V₃Si/GaN(0001) Schottky junction; ML-r2SCAN with HSE06 band edges (remark: this method failed a lab check); barrier height ΦBn 0.42 eV
NiAs/SiGe(100) Schottky junction; ML-r2SCAN with HSE06 band edges (remark: this method failed a lab check); barrier height ΦBn 0.72 eV
Ta₃Sn/O-terminated diamond(100) Schottky junction; ML-r2SCAN with HSE06 band edges (remark: this method failed a lab check); barrier height ΦBn 3.05 eV
Mo₃P/6H-SiC(0001̄) Schottky junction; ML-r2SCAN with HSE06 band edges (remark: this method failed a lab check); barrier height ΦBn 1.18 eV